Machine-learning estimates, not calculations

At the ML-estimated HSE06 level, F occupying one O site in the first coordination shell of substitutional La on the Hf site in baddeleyite-type HfO2 (remark: shallow levels aren't counted) shows a position of the +2/+1 level above the VBM of 0.2 eV.